Surrogate-model predictions

* 4H-SiC, substitutional F on the Si site with the P_C substitutional defect as its nearest neighbour: ML-HSE06 (remark: shallow levels aren't counted) transition level below conduction band (+1/0) 1.58 eV